Estimated by a model fitted to DFT

cubic SrZrO3 (110) covered by Ca2Ta2O7 (110) by surrogate r2SCAN+rVV10 => work per unit area to separate the interface into two free surfaces 1.2 J/m2
rhombohedral Ga2O3 (01-12) covered by ZnPdF6 (01-12) by surrogate r2SCAN+rVV10 => work per unit area to separate the interface into two free surfaces 0.96 J/m2
LaSe (100) covered by Pd7Se4 (010) by surrogate r2SCAN+rVV10 => work per unit area to separate the interface into two free surfaces 2.33 J/m2
I41md NbAs(001) on Fm-3m CaS(100) by surrogate r2SCAN+rVV10 (remark: this method failed a lab check: work of separation) => work per unit area to separate the interface into two free surfaces 0.97 J/m2
P21/m ZrTe3(001) on Pnma P2O5(100) by surrogate r2SCAN+rVV10 (remark: this method failed a lab check: work of separation) => work per unit area to separate the interface into two free surfaces 0.19 J/m2
KAlF4 (001) covered by ZrSiS (001) by surrogate r2SCAN+rVV10 (remark: this method failed a lab check: work of separation) => work per unit area to separate the interface into two free surfaces 0.18 J/m2
R-3m HgIn(10-14) on R-3m Sb(0001) by surrogate r2SCAN+rVV10 => work per unit area to separate the interface into two free surfaces 0.61 J/m2
CoGa3 (001) covered by DyH2 (111) by surrogate r2SCAN+rVV10 => work per unit area to separate the interface into two free surfaces 2.04 J/m2
NdCd (110) covered by PdGa (100) by surrogate r2SCAN+rVV10 => work per unit area to separate the interface into two free surfaces 2.31 J/m2
BaO2 (001) covered by InGaO3 (11-20) by surrogate r2SCAN+rVV10 => work per unit area to separate the interface into two free surfaces 0.67 J/m2
GaP (110) covered by K2O (111) by surrogate r2SCAN+rVV10 => work per unit area to separate the interface into two free surfaces 0.38 J/m2
NdZn (110) covered by TaB (010) by surrogate r2SCAN+rVV10 => work per unit area to separate the interface into two free surfaces 3.59 J/m2
C2/m NbSb2(20-1) on Fd-3m ZrW2(110) by surrogate r2SCAN+rVV10 => work per unit area to separate the interface into two free surfaces 3.33 J/m2
HgCdO2 (100) covered by BaHCl (101) by surrogate r2SCAN+rVV10 => work per unit area to separate the interface into two free surfaces 0.61 J/m2
Pnma TiSi(210) on I4/m Nb4N5(001) by surrogate r2SCAN+rVV10 => work per unit area to separate the interface into two free surfaces 1.87 J/m2
Si-terminated A15-structured V3Si (111)/Zr (0001) interface by surrogate r2SCAN+rVV10 (remark: this method has passed no lab check, and failed one on pairs that react) => reversible work per unit area to separate the interface into two free surfaces 4 J/m2
AuZn (110) covered by PtSi (011) by surrogate r2SCAN+rVV10 => work per unit area to separate the interface into two free surfaces 2.15 J/m2
Cmce KO(110) on P42/mmc PtS(110) by surrogate r2SCAN+rVV10 => work per unit area to separate the interface into two free surfaces 1.38 J/m2
TaSe3 (001) covered by Mo (100) by surrogate r2SCAN+rVV10 => work per unit area to separate the interface into two free surfaces 2.61 J/m2
LaOBr (001) covered by YCuO2 (11-22) by surrogate r2SCAN+rVV10 => work per unit area to separate the interface into two free surfaces 0.66 J/m2
Ni3B (010) covered by V2AlC (0001) by surrogate r2SCAN+rVV10 => work per unit area to separate the interface into two free surfaces 5.67 J/m2
PtS (100) covered by ZrTe2 (0001) by surrogate r2SCAN+rVV10 (remark: this method failed a lab check: work of separation) => work per unit area to separate the interface into two free surfaces 0.92 J/m2
P213 OsSi(110) on Pm-3m SrTiO3(110) by surrogate r2SCAN+rVV10 => work per unit area to separate the interface into two free surfaces 1.72 J/m2
CdCl2 (0001) covered by Fe (111) by surrogate r2SCAN+rVV10 (remark: this method failed a lab check: work of separation) => work per unit area to separate the interface into two free surfaces 0.57 J/m2